ML estimates for materials that may not exist (not simulated directly)

ML-r2SCAN+rVV10 predicts that InSr₄RbSb₂Te₂ (R3̄m, #166) has a shear modulus G of 17.0 GPa.

an ML model of a dielectric-dependent hybrid with spin–orbit coupling predicts that the junction between Ca₀.₅Pb₀.₅HfO₃ and Ba₀.₅Sr₀.₅ZrO₃ (substrate: LaScO₃(001)) (remark: this method failed a lab check) has a valence band offset (Ca₀.₅Pb₀.₅HfO₃ relative to Ba₀.₅Sr₀.₅ZrO₃) of 1.48 eV.